crystal, space group, method, direct optical absorption onset E_onset at 10 μm⁻¹ [eV]
thallium iron fluoride Tl2Fe3F8, C2/m, ML-r2SCAN+U shifted to the HSE06 gap, 5.07
potassium calcium rhodium hydride KCaRhH6, F-43m, ML-r2SCAN shifted to the HSE06 gap, 5.33